However they are worded, all statements below give machine-learned estimates of the named method's results, not calculations or measurements. Some random noise has been added.

System: the Cl_i defect located at the Si(001)/Ta0.7Ga0.3O2.2 boundary (remark: an idealized interface; a learned potential made the glass); functional: surrogate r²SCAN; dopant segregation energy (best interface site relative to the semiconductor interior, negative if the interface is preferred): about -5.16 eV.
In the case of germanium at a site normally held by Si at the interface that Si(001) forms with BaSi6 (remark: an idealized interface), the segregation energy (negative when the best interface site is more stable than a site inside the semiconductor) from surrogate r²SCAN is -0.3 eV.
Modelling tin on the Si sublattice at the Si(001) face beneath a layer of CuSe2 (remark: an idealized interface) with surrogate r²SCAN, one finds that the bulk-to-interface segregation energy is about -0.76 eV.
For the energy of segregation (dopant at the optimal interface site minus dopant in the semiconductor) for one niobium atom in an interstitial position at the SiGe(001) face beneath a layer of ZrGe (remark: an idealized interface), the surrogate r²SCAN value is -2.81 eV.
For an interstitial ruthenium atom at the SiGe(110) face beneath a layer of AuGa (relaxed from COD 9008926) (remark: an idealized interface), the interface segregation energy expected from surrogate r²SCAN is -1.76 eV.
The surrogate r²SCAN number for the segregation energy (energy change on moving the dopant from inside the semiconductor to its most stable interface site) of an interface between TaC and Si(001) containing an interstitial chlorine atom (remark: an idealized interface) is -3.4 eV.
